Machine-learning estimates (not first-principles results).

ML-r2SCAN run on Zr2OsPtSb2 (I-42d) finished: shear modulus = 71 GPa